Compound  Space group  System  Functional  Remark  Result
Pt2Ga3 on AlAs(001)  -  -  ML-r2SCAN  -  energy per unit interface area 0.78 J/m^2
Zn₂AlCr₃S₈ (01-15) surface  R-3m, No. 166  -  ML-r2SCAN  -  ionisation energy 5.63 eV
C₆H₈CuN₆O₈  P2₁/c, No. 14  O vacancy defect, at the chemical potential limit most favorable to the defect  ML-r2SCAN with HSE06 band edges  further charges may be stable  E_form (E_F at midgap) 1.05 eV
film of SrHfO₃(001) on GaAs(110)  -  -  ML-r2SCAN+rVV10 with HSE06 band edges  -  VBO (SrHfO₃ relative to GaAs) -3.66 eV
film of TiO₂(112) [I4₁/amd] on BAs(110)  -  -  ML-r2SCAN+rVV10 with HSE06 band edges  -  VBO (TiO₂ relative to BAs) -3.27 eV
Ba₆Ra₄Ge₁₅O₄₀ (0 1 0) surface  P-1, No. 2  -  ML-r2SCAN  -  ionisation energy 5.63 eV
Y₂Ni₂O₅  Pmm2, No. 25  -  ML-r2SCAN  -  bulk modulus 141 GPa
Th₂SbP  R-3m, No. 166  -  ML-r2SCAN  -  G 46.8 GPa
glassy GeAsS (atomic ratio Ge:As:S = 44:6:50)  -  -  an ML model of a learned potential  -  volumetric mass density 3.51 g/cc
glassy Si–Al–Ba–O–N (15.5 at.% Si, 15.1 at.% Al, 11.3 at.% Ba, 44.1 at.% O and 13.9 at.% N)  -  -  ML-r2SCAN+rVV10  a learned potential made the glass  volumetric mass density 3.74 g/cc
Ca₃SeS₂  Fdd2, No. 43  antisite Se on the Ca sublattice  ML-DD-RSH-CAM  further charges may be stable  (−1/0) charge transition level above the VBM 2.54 eV
BaRh₄Se₈  C2/m, No. 12  Ba and Rh on each other's sites, charge: 0  ML-r2SCAN+rVV10  -  ΔE for site exchange of a nearby atom pair 4.80 eV